(10-1)-oriented Mg2Zn3TeS4 surface (P2_1) | ML-DFT-r2SCAN | E_vac − E_VBM: 6.21 eV
a-Ta0.51Ti0.45Nb0.04O2.275 | ML-DFT-r2SCAN (remark: a learned potential made the glass) | static dielectric constant: 23.4
interface of In0.375Al0.625P0.9375Sb0.0625 with ZnTe0.625Se0.375 grown on Al0.1875Ga0.8125As(001) | ML-HSE06+SOC (remark: this method failed a lab check) | VBM of In0.375Al0.625P0.9375Sb0.0625 relative to ZnSe0.375Te0.625: -0.48 eV
DyAl2Sn14 (P1) | ML-DFT-r2SCAN | bulk resistivity at room temperature: 71 micro-ohm cm
(101)-oriented Ca5Cu surface (P4/mmm) | ML-DFT-r2SCAN | work function Φ: 2.84 eV
(111)-oriented distrontium silicate surface (P-4m2) | ML-DFT-r2SCAN | surface energy γ: 0.89 J m⁻²
ZnAl3GeN5 (P2_1) | ML-HSE06+D3 | predicted E_g: 4.63 eV
(0001)-oriented PbTaNbO6 surface (P312) | ML-DFT-r2SCAN | E_vac − E_VBM: 5.69 eV
NaScSe2 (R-3m) | ML-r2SCAN+rVV10 and HSE06 | static dielectric constant κ: 14.1
film of Mg(0001) on Al2SiO5(001) | ML-r2SCAN+rVV10 with HSE06 band edges | n-type Schottky barrier: 2.41 eV
AlB2(10-12)/cubic CdSe(110) interface, fit 3 | ML-r2SCAN+rVV10 (remark: this method failed a lab check) | work of separation: 0.97 J m⁻²
potassium yttrium diphosphate (P2_1/c) | ML-DFT-r2SCAN (remark: without LO-TO splitting) | ω_max(Γ): 1237 cm^-1